# Values estimated by a neural network (not calculations)

When BaAg2PdF6 (C2/m) is calculated with ML-DFT (r2SCAN), the ΔHf is -2.11 eV/atom.

When La3Zn3SbAs2O3 (C2/m) is calculated with ML-hybrid DFT (HSE06), the ΔHf is -1.93 eV/atom.

We ran ML-DFT (r2SCAN) on K2Pt2Ge (Immm) and found that its ΔHf is -0.34 eV/atom.

We ran ML-r2SCAN+rVV10 on tetrafluorophosphorane (PHF4) (Pnma) and found that its ΔHf is -2.32 eV/atom.